{"compound": "Rb₄ZrSi₂Te₉", "space_group": "Cc, No. 9", "method": "ML-r2SCAN+rVV10", "mean electron mass [m_e]": 1.62}
{"compound": "KTi(SO₄)₂·H₂O", "space_group": "P2₁/m, No. 11", "method": "ML-r²SCAN", "remark": "without LO-TO splitting", "top optical phonon [cm-1]": 3639}
{"compound": "NaAlUCl₆", "space_group": "P-31c, No. 163", "method": "ML-r2SCAN+U", "mean electron mass [m_e]": 18.3}
{"compound": "amorphous Sc37Y35Si22Ta6 oxide", "method": "an ML model of a learned potential", "density [g/cm³]": 4.40}
{"compound": "Ni₂Pd₅", "space_group": "P4/mbm, No. 127", "method": "ML-r²SCAN", "energy of formation [eV/atom]": 0.01}
{"compound": "Na₃Cu₇P₄(0001) surface", "space_group": "P-31m, No. 162", "method": "ML-RPBE", "adsorption energy of C by RPBE [eV]": 4.05}
{"compound": "ordered InSb₀.₂P₀.₈(210) surface", "space_group": "I-4, No. 82", "method": "ML-r2SCAN+rVV10", "ionization energy [eV]": 5.23}
{"compound": "6H-SiC(000-1)–RuO₂ interface", "method": "ML-r2SCAN with HSE06 band edges", "remark": "this method failed a lab check", "electron barrier [eV]": 1.77}
{"compound": "Al₆P₃RuO₁₈", "space_group": "P6₄22, No. 181", "method": "ML-r²SCAN", "energy of formation [eV/atom]": -2.74}
{"compound": "Cu₄Zn₅Al", "space_group": "C2/m, No. 12", "method": "ML-GGA-PBEsol", "shear modulus [GPa]": 44.6}
{"compound": "interface between CuAu(101) and Mo-ended A15-type Mo₃Si(001)", "method": "ML-r2SCAN+rVV10", "remark": "this method failed a lab check", "work of separation [J/m²]": 3.11}
{"compound": "trigonal ZrS₂(0001) with a hexagonal LiPd(10-11) overlayer", "method": "ML-r2SCAN+rVV10 with HSE06 band edges", "remark": "this method failed a lab check", "electron barrier [eV]": 0.23}